{"formula": "monoclinic RbH2BrF8", "sg": "C2/m, no. 12", "xc": "ML-r2SCAN shifted to the HSE06 gap", "Abbe number": 28.6}
{"formula": "orthorhombic CaSr11Y24O48", "sg": "Imm2, no. 44", "xc": "ML-r2SCAN meta-GGA", "cohesive energy [eV/atom]": 6.65}
{"formula": "rhombohedral Hf2CoCu3", "sg": "R-3m, no. 166", "xc": "ML-r2SCAN meta-GGA", "estimated band gap with spin-orbit coupling [eV]": 0.00}
{"formula": "antifluorite Mg2C", "xc": "ML-r2SCAN meta-GGA", "zero point energy [meV/atom]": 64.3}
{"formula": "Cu4ScAu5", "sg": "P4/mmm", "xc": "ML-r2SCAN meta-GGA", "formation energy with spin-orbit coupling [eV/atom]": -0.25}
{"formula": "triclinic Li3Lu3Si3Ge2P6S5", "sg": "P-1, no. 2", "xc": "ML-r2SCAN meta-GGA", "magnetic moment [μB per atom]": 0.000}
{"formula": "TaBe4C5", "sg": "Immm", "xc": "ML-r2SCAN meta-GGA", "mean interband ε2 from 800 to 2500 nm": 12.2}
{"formula": "Sc18PN9", "sg": "Im-3", "case": "neutral N vacancy, N-rich", "xc": "ML-r2SCAN meta-GGA", "change of net moment [μB]": 0.01}